Calculated results with some random noise added

According to approximate HSE06, H_{i} in baddeleyite (zirconia) has a transition level ε(+1/-1) measured from the VBM of 3.65 eV. At the approximate HSE06 level, Cd on Ga's site next to Zn on Ga's site in zinc-blende GaP in F-43m shows a transition level ε(0/-1) measured from the VBM of 0.14 eV. At the approximate HSE06 level, Si on C's site next to interstitial C in 4H-SiC in P63mc (remark: at or just beyond a band edge in HSE06) shows a transition level ε(0/-2) measured from the VBM of 3.3 eV. At the approximate HSE06 level, a C_{Al}-Cl_{O} pair in sapphire (alumina) (remark: C_Al–Cl_O can rearrange into a lower defect) shows a transition level ε(+2/+1) measured from the VBM of 3.55 eV. According to approximate HSE06, a Ca_{Hf}-N_{O} pair in baddeleyite-type hafnium oxide has a transition level ε(-2/-3) measured from the VBM of 2.36 eV. At the approximate HSE06 level, Mg on Al's site next to a vacancy of N in wurtzite AlN in P63mc shows a transition level ε(-1/-2) measured from the VBM of 5.31 eV. According to approximate HSE06, a Sr_{Hf}-H_{i} pair in ordered Hf0.5Zr0.5O2 in Pc, no. 7 (an ordered alloy) (remark: the host may rearrange around Sr_Hf–H_i(+2); the host may rearrange around Sr_Hf–H_i(+1)) has a transition level ε(+2/+1) measured from the VBM of 0.79 eV. At the approximate HSE06 level, an As_{Ga}-O_{As} pair in ZB gallium arsenide (remark: at or just beyond a band edge in HSE06) shows a transition level ε(-1/-3) measured from the VBM of 1.37 eV. At the approximate HSE06 level, C on N's site next to interstitial Ga in wurtzite GaN in P63mc shows a transition level ε(+2/0) measured from the VBM of 1.9 eV. At the approximate HSE06 level, a C_{O}-C_{O} pair in monoclinic gallium oxide (remark: C_O–C_O(+6) may not be converged; C_O–C_O(+4) may not be converged; the host may rearrange around C_O–C_O(+4); the host may rearrange around C_O–C_O(+6)) shows a transition level ε(+6/+4) measured from the VBM of 0.73 eV. At the approximate HSE06 level, O_{i} in alpha-quartz silica in P3221, no. 154 shows a transition level ε(+1/0) measured from the VBM of 1.2 eV.